ML-r2SCAN predicts that the (116) surface of RbLiZnS2 (I-4m2) has an ionization potential of 4.73 eV.

ML-r2SCAN predicts that InCd₂Mg₅TlS₈ (001) (P2/m, No. 10) has an ionization potential of 4.09 eV.

ML-r2SCAN+U gives SnMnO₄ (120) (Pmn2₁, No. 31) an ionization potential of 7.39 eV.

ML-r2SCAN+D4 gives C₄H₆N₂O₃ (001) (P1̄, No. 2) an ionization potential of 6.01 eV.

ML-r2SCAN gives ScBiO₃ (112) (Pnma, No. 62) an ionization potential of 5.77 eV.

ML-r2SCAN+rVV10 predicts that Na₃OI (0001) (P6₃/mmc, No. 194) has an ionization potential of 4.95 eV.

ML-r2SCAN gives NbAlBa₄O₈ (001) (P2₁/c, No. 14) an ionization potential of 3.65 eV.

ML-r2SCAN+rVV10 predicts that MoLaSr₂O₆ (113̄) (P2₁/c, No. 14) has an ionization potential of 3.44 eV.

ML-r2SCAN gives SrBaC₂O₆ (001) (Pmmn, No. 59) an ionization potential of 5.22 eV.

ML-r2SCAN+rVV10 predicts that TiAc₂P₂N₆ (112̄0) (R3̄m, No. 166) has an ionization potential of 4.61 eV.

ML-r2SCAN+rVV10 predicts that AcF₃ (110) (Cmcm, No. 63) has an ionization potential of 8.31 eV.

ML-r2SCAN+U predicts that Ni₂O₅Se (001) (C2/m, No. 12) has an ionization potential of 7.35 eV.

ML-r2SCAN+rVV10 gives the (110) surface of Mg2ZnO3 (I4/mmm) an ionization potential of 4.96 eV.

ML-r2SCAN predicts that the (130) surface of BaCuYTe3 (Cmcm) has an ionization potential of 4.21 eV.

ML-r2SCAN gives ordered InP₀.₅As₀.₅ (102) (I4̄2d, No. 122) an ionization potential of 5.21 eV.

ML-r2SCAN+rVV10 gives the (100) surface of InSbSe (C2/m) an ionization potential of 5.31 eV.

ML-r2SCAN+rVV10 gives Na₂CsAsSe₄ (100) (I4̄2m, No. 121) an ionization potential of 5.69 eV.

ML-r2SCAN+rVV10 predicts that NbLi₃Se₄ (100) (P4̄3m, No. 215) has an ionization potential of 5.01 eV.

ML-r2SCAN+rVV10 predicts that CdMgSiSe₄ (110) (I4̄, No. 82) has an ionization potential of 6.14 eV.

ML-r2SCAN gives K₂FrAs (0001) (P3̄m1, No. 164) an ionization potential of 1.67 eV.

ML-r2SCAN+rVV10 gives InBaSbO₇ (010) (P1, No. 1) an ionization potential of 5.81 eV.

ML-r2SCAN predicts that In₄P₃H₃Pd₂O₁₆ (012̄) (P1̄, No. 2) has an ionization potential of 6.18 eV.

ML-r2SCAN predicts that Ti₂La₂O₇ (010) (Cmc2₁, No. 36) has an ionization potential of 6.82 eV.

ML-r2SCAN+U+rVV10 gives V₂CuO₆ (001) (P1̄, No. 2) an ionization potential of 8.12 eV.

ML-r2SCAN+rVV10 gives PbLiFrS₂ (201̄) (C2/m, No. 12) an ionization potential of 3.51 eV.

ML-r2SCAN predicts that the (013) surface of Zn2GeO3 (P212121) has an ionization potential of 5.65 eV.

ML-r2SCAN+U+rVV10 gives Al₂Mn₂Ca₄O₁₁ (010) (Fmmm, No. 69) an ionization potential of 5.87 eV.

ML-r2SCAN predicts that the (120) surface of BeZnGa2As2S2 (P2221) has an ionization potential of 5.55 eV.

ML-r2SCAN predicts that PdRaF₆ (112̄0) (R3̄m, No. 166) has an ionization potential of 8.77 eV.

ML-r2SCAN predicts that the (010) surface of Cs2SnTe3 (Pnma) has an ionization potential of 3.79 eV.

ML-r2SCAN predicts that TiAlYZnO₆ (010) (Pc, No. 7) has an ionization potential of 6.59 eV.

ML-r2SCAN+rVV10 predicts that Al₆Sr₄S₁₂Te (110) (I4̄3m, No. 217) has an ionization potential of 5.12 eV.